Estimated by a model fitted to DFT

- theta-Al2O3 (C2/m), Si on Al's site next to Ta on Al's site: surrogate HSE Eb (> 0 is attractive) for (Si(Al)-Ta(Al))[3+] from Si(Al)[+] + Ta(Al)[2+] -0.83 eV
- 4H-SiC (P63mc), In on C's site next to Mg on Si's site: surrogate HSE Eb (> 0 is attractive) for (In(C)-Mg(Si))[+] from In(C)[+] + Mg(Si)[0] 2.76 eV